Estimated by a model fitted to DFT

| Compound | Case | Method | Remark | Result |
|---|---|---|---|---|
| bixbyite In2O3 | interstitial N in the first coordination shell of one Mn atom in an interstitial position | ML-estimated HSE06 | shallow levels aren't counted | +4/+3 charge-state transition energy above the VBM 0.25 eV |
| monoclinic ZrO2 | Ga at a site normally held by Zr with B at a site normally held by Zr as its nearest neighbour | ML-predicted HSE06 | shallow levels aren't counted | thermodynamic +2/+1 level above the valence band 0.59 eV |
| hexagonal BN | Ba on B's site next to Zn on B's site | surrogate HSE06 | shallow levels aren't counted | ε(0/-1) − E_V 2.51 eV |
| m-HfO2 | interstitial Fe atom with Be at a site normally held by Hf as its nearest neighbour | estimated HSE06 | shallow levels aren't counted | ε(+1/0) − E_V 2.48 eV |
| α-Al2O3 | one C atom in place of a host O atom and the As-on-O substitution side by side | ML-HSE06 | shallow levels aren't counted | +7/+5 ionization level above the VBM 0.17 eV |
| 3C-SiC | single F interstitial immediately neighbouring one Sr atom in place of a host C atom | estimated HSE06 | shallow levels aren't counted | +1/0 ionization level above the VBM 1.27 eV |